{"compound": "SiO2/HfO2 (amorphous, oxide dipole layer with Ta/K = 75/25)", "method": "ML-DFT (r2SCAN)", "remark": "a learned potential made the glass; this method failed a lab check; the HfO2 is largely crystalline", "threshold voltage shift ΔVth [V]": -0.758}
{"compound": "amorphous SiO2/HfO2 with an oxide layer of 75% Dy and 25% Ge", "method": "ML-DFT (r2SCAN)", "remark": "a learned potential made the glass; this method failed a lab check; the HfO2 is largely crystalline", "threshold voltage shift ΔVth [V]": -0.312}
{"compound": "amorphous SiO2/HfO2 with an oxide layer of 50% Ga and 50% Sn", "method": "ML-DFT (r2SCAN)", "remark": "a learned potential made the glass; this method failed a lab check; the HfO2 is largely crystalline", "threshold voltage shift ΔVth [V]": 0.045}
{"compound": "SiO2/HfO2 (amorphous, oxide dipole layer with Al/Po = 75/25)", "method": "ML-DFT (r2SCAN)", "remark": "a learned potential made the glass; this method failed a lab check; the HfO2 is largely crystalline", "threshold voltage shift ΔVth [V]": -0.397}
{"compound": "amorphous SiO2/HfO2 with an oxide layer of 50% Po and 50% Ce", "method": "ML-DFT (r2SCAN)", "remark": "a learned potential made the glass; this method failed a lab check; the HfO2 is largely crystalline", "threshold voltage shift ΔVth [V]": -0.716}
{"compound": "SiO2/HfO2 (amorphous, oxide dipole layer with Ag/Mg = 75/25)", "method": "ML-DFT (r2SCAN)", "remark": "a learned potential made the glass; this method failed a lab check; the HfO2 is largely crystalline", "threshold voltage shift ΔVth [V]": -0.859}
{"compound": "SiO2/HfO2 (amorphous, oxide dipole layer with U/Dy = 75/25)", "method": "ML-DFT (r2SCAN)", "remark": "a learned potential made the glass; this method failed a lab check; the HfO2 is largely crystalline", "threshold voltage shift ΔVth [V]": -0.186}
{"compound": "SiO2/HfO2 (amorphous, oxide dipole layer with V/Ba = 75/25)", "method": "ML-DFT (r2SCAN)", "remark": "a learned potential made the glass; this method failed a lab check; the HfO2 is largely crystalline", "threshold voltage shift ΔVth [V]": -0.594}
{"compound": "SiO2/HfO2 (amorphous, oxide dipole layer with Y/Sr = 75/25)", "method": "ML-DFT (r2SCAN)", "remark": "a learned potential made the glass; this method failed a lab check; the HfO2 is largely crystalline", "threshold voltage shift ΔVth [V]": -0.636}
{"compound": "SiO2/HfO2 (amorphous, oxide dipole layer with In/Y = 75/25)", "method": "ML-DFT (r2SCAN)", "remark": "a learned potential made the glass; this method failed a lab check; the HfO2 is largely crystalline", "threshold voltage shift ΔVth [V]": -0.210}
{"compound": "SiO2/HfO2 (amorphous, oxide dipole layer with Sc/Na = 75/25)", "method": "ML-DFT (r2SCAN)", "remark": "a learned potential made the glass; this method failed a lab check; the HfO2 is largely crystalline", "threshold voltage shift ΔVth [V]": -0.622}
{"compound": "TbO_x-inserted amorphous SiO2/HfO2", "method": "ML-DFT (r2SCAN)", "remark": "a learned potential made the glass; this method failed a lab check; the HfO2 is largely crystalline", "threshold voltage shift ΔVth [V]": -0.410}
{"compound": "SiO2/HfO2 (amorphous, oxide dipole layer with Pa/B = 75/25)", "method": "ML-DFT (r2SCAN)", "remark": "a learned potential made the glass; this method failed a lab check; the HfO2 is largely crystalline", "threshold voltage shift ΔVth [V]": -0.235}
{"compound": "amorphous SiO2/HfO2 with an oxide layer of 50% Ba and 50% In", "method": "ML-DFT (r2SCAN)", "remark": "a learned potential made the glass; this method failed a lab check; the HfO2 is largely crystalline", "threshold voltage shift ΔVth [V]": -0.909}
{"compound": "SiO2/HfO2 (amorphous, oxide dipole layer with Eu/Rb = 50/50)", "method": "ML-DFT (r2SCAN)", "remark": "a learned potential made the glass; this method failed a lab check; the HfO2 is largely crystalline", "threshold voltage shift ΔVth [V]": -1.302}
{"compound": "amorphous SiO2/HfO2 with an oxide layer of 75% Ca and 25% Sn", "method": "ML-DFT (r2SCAN)", "remark": "a learned potential made the glass; this method failed a lab check; the HfO2 is largely crystalline", "threshold voltage shift ΔVth [V]": -0.691}
{"compound": "SiO2/HfO2 (amorphous, oxide dipole layer with Ag/Nb = 75/25)", "method": "ML-DFT (r2SCAN)", "remark": "a learned potential made the glass; this method failed a lab check; the HfO2 is largely crystalline", "threshold voltage shift ΔVth [V]": -0.860}
{"compound": "SiO2/HfO2 (amorphous, oxide dipole layer with In/Mo = 75/25)", "method": "ML-DFT (r2SCAN)", "remark": "a learned potential made the glass; this method failed a lab check; the HfO2 is largely crystalline", "threshold voltage shift ΔVth [V]": -0.157}
{"compound": "amorphous SiO2/HfO2 with an oxide layer of 50% Ta and 50% In, at 3.6×10¹⁴ cations/cm²", "method": "ML-DFT (r2SCAN)", "remark": "a learned potential made the glass; this method failed a lab check; the HfO2 is largely crystalline", "threshold voltage shift ΔVth [V]": -0.124}
{"compound": "SiO2/HfO2 (amorphous, oxide dipole layer with Cs/Nb = 50/50)", "method": "ML-DFT (r2SCAN)", "remark": "a learned potential made the glass; this method failed a lab check; the HfO2 is largely crystalline", "threshold voltage shift ΔVth [V]": -1.214}
{"compound": "SiO2/HfO2 (amorphous, oxide dipole layer with Dy/Te = 75/25)", "method": "ML-DFT (r2SCAN)", "remark": "a learned potential made the glass; this method failed a lab check; the HfO2 is largely crystalline", "threshold voltage shift ΔVth [V]": -0.418}
{"compound": "SiO2/HfO2 (amorphous, oxide dipole layer with Ac/Be = 50/50)", "method": "ML-DFT (r2SCAN)", "remark": "a learned potential made the glass; this method failed a lab check; the HfO2 is largely crystalline", "threshold voltage shift ΔVth [V]": -0.351}
{"compound": "amorphous SiO2/HfO2 with an oxide layer of 75% Sm and 25% Nd", "method": "ML-DFT (r2SCAN)", "remark": "a learned potential made the glass; this method failed a lab check; the HfO2 is largely crystalline", "threshold voltage shift ΔVth [V]": -0.520}
{"compound": "BO_x-inserted amorphous SiO2/HfO2", "method": "ML-DFT (r2SCAN)", "remark": "a learned potential made the glass; this method failed a lab check; the HfO2 is largely crystalline", "threshold voltage shift ΔVth [V]": -0.140}